These notes report only estimates from a machine-learned model of what the named methods would give, not calculations or measurements. Some random noise has been added.

We consider ErAs on Si(001) with Al on a host lattice site at the interface (remark: an idealized interface), for which the ML-r2SCAN minimum segregation energy (interface minus semiconductor interior, at the most favourable site) is -1.0 eV.
Within the ML-r2SCAN approximation, the interfacial segregation energy (energy at the preferred interface site, taking the semiconductor interior as zero) for interstitial H sitting between the Sn film and the Si(111) surface (remark: an idealized interface) takes the value about -0.8 eV.
The table lists the ML-r2SCAN dopant segregation energy (positive if the dopant prefers the semiconductor interior to every interface site) for W at an interstitial site sitting between the CaSi film and the SiGe(001) surface (remark: an idealized interface) as -1.05 eV.
System: the Pd interstitial at the interface that Ge(110) forms with LaRh2 (remark: an idealized interface); functional: ML-r2SCAN; interface segregation energy: -1.87 eV.
According to ML-r2SCAN, the dopant segregation energy for C substituting for Si placed at the ScB12-on-Si(001) interface (remark: an idealized interface) equals about -1.0 eV.
If you need the energy of segregation (dopant at the optimal interface site minus dopant in the semiconductor) for a single Sc interstitial at the interface of Ge(001) with an overlayer of V3Si (remark: an idealized interface), ML-r2SCAN gives about -2.33 eV.
Within ML-r2SCAN, the interfacial segregation energy for an extra H atom between lattice sites placed at the amorphous Dy0.9Si0.1O1.55-on-SiGe(001) interface (remark: an idealized interface; a learned potential made the glass) comes to -2.3 eV.
In this work, the interface segregation energy (lowest-energy interface site minus semiconductor bulk site) for the amorphous HfSiO4/Si(001) interface with the Ta_i defect (remark: an idealized interface; a learned potential made the glass) at the ML-r2SCAN level is about 0.5 eV.
The ML-r2SCAN prediction for the segregation energy (final minus initial energy as the dopant leaves the semiconductor interior for the best interface site) of one Se atom in place of a host Si atom in the interfacial region of Ir/Si(111) (remark: an idealized interface) is -1.6 eV.
With ML-r2SCAN, the dopant segregation energy (best interface site relative to the semiconductor interior, negative if the interface is preferred) for the CrGe (FeSi type)/Si(111) heterointerface hosting a single Zn atom replacing Si (remark: an idealized interface) is -2.5 eV.
ML-r2SCAN predicts the segregation energy (energy change on moving the dopant from inside the semiconductor to its most stable interface site) for Ni at an interstitial site at the interface of NbGe2 (CrSi2 type) on Ge(110) (remark: an idealized interface) to be about -1.8 eV.
Using ML-r2SCAN, we find that the segregation energy (final minus initial energy as the dopant leaves the semiconductor interior for the best interface site) for the Gd3Si5/Si(110) heterointerface hosting interstitial Ni (remark: an idealized interface) is about -1.8 eV.
ML-r2SCAN predicts the interface segregation energy (lowest-energy interface site minus semiconductor bulk site) for an interface between FeGe and Ge(110) containing a substitutional P atom (remark: an idealized interface) to be -1.8 eV.
If ML-r2SCAN is used for a substitutional Si atom sitting between the Tl film and the Ge(111) surface (remark: an idealized interface), the resulting segregation energy (final minus initial energy as the dopant leaves the semiconductor interior for the best interface site) is 0.40 eV.
At the ML-r2SCAN level, the dopant segregation energy (best interface site relative to the semiconductor interior, negative if the interface is preferred) for interstitial O at the interface that Si(111) forms with W5Si3 (remark: an idealized interface) is -0.6 eV.
Here the segregation energy (negative when the best interface site is more stable than a site inside the semiconductor) for an interstitial Cr atom at the interface of Nb3Sn (relaxed from COD 1523423) on Si(001) (remark: an idealized interface) is given by ML-r2SCAN as -3.1 eV.
ML-r2SCAN | TaCr2 (relaxed from COD 1527318) on Si(111) with the C interstitial at the interface (remark: an idealized interface) | bulk-to-interface transfer energy (dopant energy at the best interface site minus that in the semiconductor) | about -2.8 eV
Property: interface segregation energy; system: an extra Ru atom between lattice sites placed at the La (fcc)-on-Si(001) interface (remark: an idealized interface); ML-r2SCAN value: -2.1 eV.
